# Approximate values from a learned model for possibly hypothetical materials

Task: estimate the ML-r2SCAN shifted to the HSE06 gap result for Eu(SO4)(OH) [P2_1/c].
Answer: birefringence value (Δn) at λ = 589 nm 0.081

Task: estimate the ML-r2SCAN+rVV10 shifted to the HSE06 gap result for CsIn2CuAu2Se4S2 [C2/c].
Answer: birefringence value (Δn) at λ = 589 nm 0.32